Machine-learning estimates, not calculations

Compound; Method; Remark; Separation work [J/m2]
Fm-3m NiSi2(110) on Pnma SrH2(100); ML-estimated r²SCAN+rVV10; this method failed a lab check: work of separation; 1.12
PdGe(011) [Pnma]/Ti3Se4(11-20) [P6_3/m] junction; ML-estimated r²SCAN+rVV10; -; 0.76
Pt2Si(101) [I4/mmm]/Ca(110) [Fm-3m] junction; ML-estimated r²SCAN+rVV10; -; 2.94
LuMg(100) [Pm-3m]/TaO2(110) [P4_2/mnm] junction; ML-estimated r²SCAN+rVV10; -; 2.93
HoAs(100) [Fm-3m]/Bi2Ir2O7(110) [Fd-3m] junction; ML-estimated r²SCAN+rVV10; -; 2.31
PrCd(111) [Pm-3m]/Na2HgO2(110) [I4/mmm] junction; ML-estimated r²SCAN+rVV10; this method failed a lab check: work of separation; 1.8
TaNi2(110) [I4/mmm]/DyH2(110) [Fm-3m] junction; ML-estimated r²SCAN+rVV10; -; 2.51
MgSc2S4(100) [Fd-3m]/Y3TaO7(010) [C222_1] junction; ML-estimated r²SCAN+rVV10; -; 1.93
TaAs(001) [I4_1md]/TiRu(100) [Pm-3m] junction; ML-estimated r²SCAN+rVV10; -; 4.98
Ni3Se2(01-12) [R32]/PbSe(110) [Fm-3m] junction; ML-estimated r²SCAN+rVV10; this method failed a lab check: work of separation; 0.78
TiN(100) [Fm-3m]/Ga4GeO8(001) [C2/m] junction; ML-estimated r²SCAN+rVV10; this method failed a lab check: work of separation; 1.69
Pd2Si(10-10) [P-62m]/Pt6Si5(001) [P2_1/m] junction; ML-estimated r²SCAN+rVV10; -; 3.88